* Al₀.₁₂₅Ga₀.₈₇₅As₀.₃₇₅Sb₀.₆₂₅/In₀.₆₈₇₅Al₀.₃₁₂₅As₀.₆₂₅P₀.₃₇₅ interface on a (001) GaAs substrate: ML-HSE06 + SOC (remark: this method failed a lab check) Ec(second layer) - Ec(first layer) -0.23 eV
* InₓGa₁₋ₓAs (x = 0.875)/AlAs₁₋ₓSbₓ (x = 0.875) interface on a (001) InP substrate: ML-HSE06 + SOC (remark: this method failed a lab check) Ec(second layer) - Ec(first layer) 1.04 eV